Estimates for ideal, clean interfaces

the Ba2SnO4(001) [I4/mmm]/InN(10-10) [P6_3mc] interface was studied in surrogate r2SCAN+rVV10, where its work of separation W_sep equals 0.82 J m-2.

Within surrogate r2SCAN+rVV10, the CuSe2(010) [Pnnm]/HfSi(110) [Pnma] interface is found to have a work of separation W_sep of 2.32 J m-2.

ZrSi(111) with an Au(111) overlayer was studied in surrogate r2SCAN+rVV10 (remark: this method has passed no lab check, and failed one on pairs that react), where its work of separation W_sep equals 2.77 J m-2.

Pm-3m HfIr3(100) on Cmc21 Cs2S3(010) was studied in surrogate r2SCAN+rVV10 (remark: this method failed a lab check: work of separation), where its work of separation W_sep equals 1.74 J m-2.

Within surrogate r2SCAN+rVV10, the Mg(0001) [P6_3/mmc]/LiO(0001) [P6_3/mmc] interface (remark: this method failed a lab check: work of separation) is found to have a work of separation W_sep of 9.61 J m-2.

Within surrogate r2SCAN+rVV10, the LaPt2(110) [Fd-3m]/CuAlSe2(110) [I-42d] interface (remark: this method failed a lab check: work of separation) is found to have a work of separation W_sep of 1.81 J m-2.

Within surrogate r2SCAN+rVV10, the Ir2Si(010) [Pnma]/HfO2(010) [Pbca] interface (remark: this method failed a lab check: work of separation) is found to have a work of separation W_sep of 1.87 J m-2.

Fm-3m MgO(100) on Pm-3m BaSnO3(110) was studied in surrogate r2SCAN+rVV10, where its work of separation W_sep equals 0.9 J m-2.

Within surrogate r2SCAN+rVV10, the Cu(111) [Fm-3m]/Ca2SnO4(010) [Pbam] interface (remark: this method failed a lab check: work of separation) is found to have a work of separation W_sep of 1.4 J m-2.

the La(0001) [P6_3/mmc]/Mo3Si(110) [Pm-3n] interface was studied in surrogate r2SCAN+rVV10, where its work of separation W_sep equals 3.28 J m-2.

the ScNi2(100) [Fd-3m]/SrZrN2(10-14) [R-3m] interface was studied in surrogate r2SCAN+rVV10 (remark: this method failed a lab check: work of separation), where its work of separation W_sep equals 2.52 J m-2.

Within surrogate r2SCAN+rVV10, the Bi2Se3(0001) [R-3m]/Ag2O3(110) [Fdd2] interface is found to have a work of separation W_sep of 1.34 J m-2.

Fd-3m HfW2(100) on R32 Ni3S2(10-11) was studied in surrogate r2SCAN+rVV10, where its work of separation W_sep equals 3.78 J m-2.

the Au(110) [Fm-3m]/TiRe(100) [Pm-3m] interface was studied in surrogate r2SCAN+rVV10, where its work of separation W_sep equals 3.94 J m-2.

Within surrogate r2SCAN+rVV10, the Ga(111) [Cmce]/Ru(10-11) [P6_3/mmc] interface is found to have a work of separation W_sep of 4.03 J m-2.

Within surrogate r2SCAN+rVV10, the CdSnAs2(110) [I-42d]/AlSb(110) [F-43m] interface is found to have a work of separation W_sep of 1.49 J m-2.